Read every value below as a machine-learned estimate of what the stated method would give, not as a calculation or measurement. Some random noise has been added.

Q: What is the surrogate r2SCAN+rVV10 separation energy per unit area (after relaxation, impurity kept on the side that minimizes the energy) for the Ag (001)/Mo2N (001) interface after the addition of fluorine at 1.00 monolayer coverage (remark: this method has passed no lab check, and failed one on pairs that react)? A: about 1.6 J m⁻².
The surrogate HSE06 prediction for the association energy (neutral pair from neutral constituents, energy released on pairing) of a F interstitial defect paired with a Nb interstitial defect (Fᵢ–Nbᵢ) in CuAu-I ordered In₀.₅Ga₀.₅As (P-4m2, No. 115, modeled as an ordered alloy) is 1.14 eV.
The binding energy (neutral pair from neutral constituents, > 0 is attractive) for an interstitial N atom complexed with an interstitial C atom in zinc-blende SiGe (F$\bar{4}$3m, #216, ordered arrangement of the alloy atoms), according to surrogate HSE06, is about 2.07 eV.
The surrogate r²SCAN data give the dopant segregation energy (positive if the dopant prefers the semiconductor interior to every interface site) for a single fluorine interstitial at the interface of Si (111) with an overlayer of Ta5Si3 (remark: an idealized interface) as about -1.2 eV.
Surrogate r2SCAN+rVV10 predicts the interfacial work of separation (both surfaces relaxed, impurity retained by the one that binds it more strongly) for the interface between Sb (0001) and TiSi (210) containing 2.7 atoms/nm² of chlorine (remark: this method has passed no lab check, and failed one on pairs that react) to be 0.58 J m⁻².
